Surrogate-model predictions

Crystal  Method  Remark  Result
VP(101̄0) grown on BeO(101̄0)  ML-estimated r²SCAN+rVV10  this method failed a lab check: work of separation  work of separation (WoS) 0.4 J/m2
LaSe(100) grown on Cr(100)  ML-estimated r²SCAN+rVV10  -  work of separation (WoS) 1.24 J/m2
CdAs₂(100) grown on LaBr₃(101̄0)  ML-estimated r²SCAN+rVV10  -  work of separation (WoS) 0.62 J/m2
Cmcm ZrSi2(001) on Pm-3m PrCd(100)  ML-estimated r²SCAN+rVV10  -  work of separation (WoS) 2.44 J/m2
Pb(001)/TaC(001) (rock salt structure) interface  ML-estimated r²SCAN+rVV10  this method has passed no lab check, and failed one on pairs that react  interfacial cleavage energy 0.98 J/m2
Nb₃Sn(100) grown on AlP(100)  ML-estimated r²SCAN+rVV10  this method failed a lab check: work of separation  work of separation (WoS) 3.2 J/m2
NiB(110) grown on Ni₃N(101̄1)  ML-estimated r²SCAN+rVV10  -  work of separation (WoS) 4.3 J/m2
F-43m AlP(110) on R-3m Bi2Te2Se(0001)  ML-estimated r²SCAN+rVV10  -  work of separation (WoS) 0.29 J/m2